crystal; symmetry; method; avg. Im ε_inter for λ from 800 to 2500 nm
Al₅Ga; R3̄c, no. 167; ML-r²SCAN; 76.3
Sr₄Ag₅P₂Au; P6₃mc, no. 186; ML-r²SCAN; 12.0
In₂PtRhBa; P4/nmm, no. 129; ML-r²SCAN; 36.5
Ta2Ti; Cmcm; ML-r²SCAN; 53.1